Machine-learning estimates, not calculations

zinc-blende SZn, P(Zn)-S(i) pair; ML-estimated hybrid DFT (HSE06); binding energy (positive if bound) for P(Zn)^0 + S(i)^0 ⇌ (P(Zn)-S(i))^0 1.4 eV
alpha-quartz SiO2 (P3221), N on O's site next to interstitial Be; ML-hybrid DFT (HSE06); binding energy (positive if bound) for n-type limit, EF = Ec 0.55 eV
monoclinic HfO2, Ca(Hf)-C(i) pair; ML-predicted hybrid DFT (HSE06) (remark: shallow levels aren't counted); (2-/-) double acceptor level above the valence band 3.62 eV
4H-CSi, B(C)-Mg(C) pair; surrogate hybrid DFT (HSE06); binding energy (positive if bound) for B(C)^- + Mg(C)^+ ⇌ (B(C)-Mg(C))^0 1.08 eV
ZnSe (zinc selenide) (F-43m, #216), diffusion of Zn-site Ti via Zn vacancies, zinc-blende, q=0; estimated DFT (r2SCAN); migration barrier 1.53 eV
AlN (P63mc), Re migration by the interstitial mechanism, wurtzite, charge +2; ML-DFT (r2SCAN); migration barrier 2.08 eV
Cu (Fm-3m, #225), diffusion of Cu-site Hf via Cu vacancies, fcc; ML-DFT (r2SCAN); migration barrier 0.9 eV
β-N4Si3, C(Si)-I(N) pair; surrogate hybrid DFT (HSE06) (remark: shallow levels aren't counted); (4-/3-) transition level below the conduction band 0 eV